Approximate values: calculated results with some random noise added.

Based on approximate DFT (r2SCAN), the trap level E_t − E_v (-/2-) for a nearest-neighbor Sr_Hf–Li_i pair in m-hafnium dioxide (remark: at or just beyond a band edge in HSE06) is estimated at about 4.8 eV.
The electron SBH shift obtained with approximate HSE06 with spin–orbit coupling for Sb for Si in plane 3 (site 1, with 4 Si as neighbours) at a contact of amorphous Pt0.50Si0.50 on Si, sample 4 is -0.69 eV.
The transfer energy from bulk Si to bulk Si0.75Ge0.25 obtained with approximate hybrid DFT (HSE06) for Tl substituting for Ge or Si at the Si0.75Ge0.25/Si(001) heterointerface (1.69×10¹⁴ per cm²) (remark: the alloy is an ordered stand-in) is about -0.2 eV.
The E_bind (energy cost of separating the pair) for neutral defects for a nearest-neighbor Zn_Si–Cu_i pair in elemental silicon, according to approximate hybrid DFT (HSE06), is 2.21 eV.
